These calculated values have been blurred a little, so none is exact

When interstitial Ta diffusion in HfO2 in P21/c (monoclinic, charge +5) is calculated with approximate r2SCAN, the migration barrier (along [1 0 1]) is 2.39 eV.
When a P_C substitution next to a F interstitial in 4H-SiC is calculated with approximate HSE06 (remark: P_C–F_i(+2) is lower with its parts further apart), the +2/0 level, VBM-referenced is 0.21 eV.